formula & method & remark & result \\
\hline
non-crystalline As$_{38}$S$_{32}$Se$_{30}$ & ML-r2SCAN+D3 & a learned potential made the glass & estimated E$_{g}$ excluding tail states 1.85 eV \\
amorphous Sb28Te72 & ML-HSE06 & a learned potential made the glass & estimated E$_{g}$ excluding tail states 1.10 eV \\
amorphous Ga25Ta18Se57 & ML-HSE06 & a learned potential made the glass & estimated E$_{g}$ excluding tail states 2.36 eV \\
amorphous Se64Sr23Sc13 oxynitride with 20% N & ML-HSE06 & a learned potential made the glass & estimated bandgap with tail states 3.76 eV \\
amorphous Si52Y26La22 oxide & ML-r2SCAN & a learned potential made the glass & estimated bandgap with tail states 4.58 eV \\
non-crystalline SiO$_{2}$-Al$_{2}$O$_{3}$-Sc$_{2}$O$_{3}$ (molar ratio 94.2:3.7:2.1) & ML-HSE06 & a learned potential made the glass & estimated bandgap with tail states 6.17 eV \\
non-crystalline Ga$_{0.77}$Ta$_{0.23}$O$_{0.94}$N$_{0.53}$ & ML-r2SCAN & a learned potential made the glass & estimated bandgap with tail states 2.63 eV \\
amorphous Si15Ge7S44Te34 & ML-r2SCAN+D3 & a learned potential made the glass & estimated E$_{g}$ excluding tail states 1.50 eV \\